AlGaP (Al fraction 0.625)/InAsP (P fraction 0.5) interface, coherently strained to (001)-oriented GaAs; ML-HSE06 + SOC (remark: this method failed a lab check); conduction-band offset (InAs0.5P0.5 minus Al0.625Ga0.375P) -0.26 eV
LuLaS3 in Pnma; ML-r2SCAN+rVV10; formation energy per atom -2.48 eV/atom
Sr5B4O10Cl2 in C2/c; ML-hybrid DFT (HSE06); estimated band gap E_g 6.19 eV
CdSSe (Se fraction 0.0625)/Al0.6875Ga0.3125As0.6875P0.3125 interface, coherently strained to (001)-oriented GaAs0.625Sb0.375; ML-HSE06 + SOC (remark: this method failed a lab check); valence-band offset (CdS0.9375Se0.0625 minus Al0.6875Ga0.3125As0.6875P0.3125) -1.09 eV
K6FeSb5S12 in C2, neutral Va_S center, S-rich chemical potentials; ML-r2SCAN+rVV10; formation enthalpy 1.26 eV
Y17Rh2Se4S10 in P-4; ML-DFT (r2SCAN); formation energy per atom -1.98 eV/atom
Na2Te2O5(001) in P21/m; ML-DFT (r2SCAN); VBM depth below vacuum 5.54 eV
Y0.55B0.32Si0.13O1.56 glass; ML-r2SCAN with HSE06's shift (remark: a learned potential made the glass; this method failed a lab check); estimated Tauc-plot optical bandgap 6.14 eV
Ag2CdSnSe2S2 in Fmm2; ML-DFT (r2SCAN); ε_s 11.3
Sr4Zn11InAg10 in Im-3m; ML-DFT (r2SCAN); Drude plasma frequency 4.44 eV
La2TiN3 in P4/nmm; ML-DFT (r2SCAN); B_0 139 GPa
ITeBr in Cmcm; ML-r2SCAN+rVV10; shear modulus 7.9 GPa